Ba<sub>4</sub>WN<sub>4</sub> (Pnma, no. 62) / ML-r²SCAN shifted to the HSE06 gap / ideal solar conversion efficiency of a 0.5 micron thick PV cell without phonon-assisted absorption 24.9 %
CoSi<sub>2</sub>O(PO<sub>4</sub>)<sub>3</sub> (P321, no. 150) / ML-r²SCAN shifted to the HSE06 gap / ideal solar conversion efficiency of a 0.5 micron thick PV cell without phonon-assisted absorption 4.6 %
Li<sub>2</sub>CdGe<sub>4</sub>Se<sub>8</sub> (P-1, no. 2) / ML-r²SCAN+rVV10 shifted to the HSE06 gap / ideal solar conversion efficiency of a 0.5 micron thick PV cell without phonon-assisted absorption 17.5 %
LiMgAl3Si9O24 (R3) / ML-r²SCAN shifted to the HSE06 gap / ideal solar conversion efficiency of a 0.5 micron thick PV cell without phonon-assisted absorption 0.0 %
LT-magnesium nickel hydride / ML-r²SCAN shifted to the HSE06 gap / ideal solar conversion efficiency of a 0.5 micron thick PV cell without phonon-assisted absorption 4.0 %
LiRaTbO<sub>3</sub> (Cmcm, no. 63) / ML-r²SCAN shifted to the HSE06 gap / ideal solar conversion efficiency of a 0.5 micron thick PV cell without phonon-assisted absorption 0.0 %
AgLuMgSe<sub>3</sub> (P2<sub>1</sub>/m, no. 11) / ML-r²SCAN+rVV10 shifted to the HSE06 gap / ideal solar conversion efficiency of a 0.5 micron thick PV cell without phonon-assisted absorption 12.9 %
Cs<sub>2</sub>AgScBr<sub>6</sub> (C2, no. 5) / ML-r²SCAN+rVV10 shifted to the HSE06 gap / ideal solar conversion efficiency of a 0.5 micron thick PV cell without phonon-assisted absorption 0.1 %
Cs<sub>3</sub>Na<sub>2</sub>F<sub>9</sub> (R-3m, no. 166) / ML-r²SCAN shifted to the HSE06 gap / ideal solar conversion efficiency of a 0.5 micron thick PV cell without phonon-assisted absorption 3.3 %
GeV<sub>4</sub>O<sub>4</sub>(AsO<sub>4</sub>)<sub>4</sub> (P-1, no. 2) / ML-r²SCAN+U shifted to the HSE06 gap / ideal solar conversion efficiency of a 0.5 micron thick PV cell without phonon-assisted absorption 5.4 %
Rb<sub>2</sub>KNpO<sub>4</sub> (C2/m, no. 12) / ML-r²SCAN shifted to the HSE06 gap / ideal solar conversion efficiency of a 0.5 micron thick PV cell without phonon-assisted absorption 1.2 %
Rb<sub>3</sub>GaSb<sub>2</sub> (Ibam, no. 72) / ML-r²SCAN+rVV10 shifted to the HSE06 gap / ideal solar conversion efficiency of a 0.5 micron thick PV cell without phonon-assisted absorption 26.1 %
VPbO<sub>4</sub>F (C2/m, no. 12) / ML-r²SCAN shifted to the HSE06 gap / ideal solar conversion efficiency of a 0.5 micron thick PV cell without phonon-assisted absorption 0.7 %
Mg<sub>2</sub>IrCuH<sub>6</sub> (P-3m1, no. 164) / ML-r²SCAN shifted to the HSE06 gap / ideal solar conversion efficiency of a 0.5 micron thick PV cell without phonon-assisted absorption 3.1 %
Sr₂GaSnP (P2₁/m, #11) / ML-r²SCAN+rVV10 shifted to the HSE06 gap / ideal solar conversion efficiency of a 0.5 micron thick PV cell without phonon-assisted absorption 6.5 %
MnVF<sub>5</sub> (C2/c, no. 15) / ML-r²SCAN+U shifted to the HSE06 gap / ideal solar conversion efficiency of a 0.5 micron thick PV cell without phonon-assisted absorption 0.3 %